Surrogate-model predictions

zinc blende SiGe [F-43m], B substituting for Si neighboring vanadium substituting for Ge, ordered mixed crystal | ML-predicted HSE06 (remark: shallow levels aren't counted) | transition level above valence band (0/-2) 0.93 eV
bixbyite In2O3, B at an In site paired with a Mn_i interstitial | ML-predicted HSE06 | binding energy (positive if they attract) (B_In(0) + Mn_i(+3) → B_In–Mn_i(+3)) 1.49 eV
Al2O3 [C2/m], Co migration by the interstitial mechanism, θ-phase, charge +2 | ML-estimated r2SCAN | migration enthalpy 0.43 eV
BN [F-43m], complex of barium substituting for boron and antimony in place of one boron atom | surrogate HSE06 | binding energy (positive if they attract) (Ba_B(0) + Sb_B(+2) → Ba_B–Sb_B(+2)) 0.65 eV
monoclinic HfO2 [P21/c], Al in place of one Hf atom paired with an extra, interstitial O atom | ML-predicted HSE06 | binding energy, neutral complex from neutral partners 1.27 eV
ceria (CeO2) [Fm-3m], first-neighbour pair formed by one C atom in place of a host O atom and an interstitial Cr atom | surrogate HSE06 | binding energy (positive if they attract) (C_O(+4) + Cr_i(+2) → C_O–Cr_i(+6)) -0.43 eV
rutile GeO2, Hf on Ge's site next to In on Ge's site | ML-HSE06 | neutral complex dissociation energy 0.1 eV
rutile SnO2 [P42/mnm], nearest-neighbor pair of W substituting for Sn and Al replacing a Sn atom | estimated HSE06 | binding energy at E_F = mid-gap 1.02 eV
anatase TiO2, As occupying one Ti site next to substitutional Zr on the Ti site | ML-HSE06 | binding energy with the Fermi level at mid-gap 0.05 eV
α-CaF2, Ge on Ca's site next to S on F's site | ML-predicted HSE06 (remark: shallow levels aren't counted) | transition level above valence band (+1/-1) 5.74 eV
3C-SiC [F-43m], extra, interstitial H atom paired with a Li interstitial | ML-predicted HSE06 | charge-conserving binding energy for H_i(-1) + Li_i(+1) → H_i–Li_i(0) 0.98 eV
GaSb [F-43m], vacancy-mediated tantalum diffusion, zinc-blende, on Ga's site, paired with a vacancy of Ga, charge +1 | ML-predicted r2SCAN | migration barrier 1.77 eV